tetragonal SnPt$_2$Cu$_2$ [P4/nmm], (111) face; ML-r2SCAN; surface energy 1.32 J/m²
Nb3Ni3N [Fd-3m], (110) surface; ML-r2SCAN; surface energy 2.61 J/m²
orthorhombic Sc$_3$SrO$_2$ [Immm], (130) face; ML-r2SCAN; surface energy 0.78 J/m²
GaF3 [R-3c], (01-12) surface; ML-r2SCAN+rVV10; surface energy 0.95 J/m²
hexagonal Hf$_4$Si$_3$ [P6/mmm], (10$\bar{1}$1) face; ML-r2SCAN; surface energy 2.12 J/m²
tetragonal Sc$_5$NiGa$_4$ [P4/mmm], (101) face; ML-r2SCAN; surface energy 1.48 J/m²
Ba5P3 [C2/m], (110) surface; ML-r2SCAN+rVV10; surface energy 0.54 J/m²
monoclinic PrTa$_3$O$_9$ [P2$_1$/m], (10$\bar{1}$) face; ML-r2SCAN; surface energy 1.03 J/m²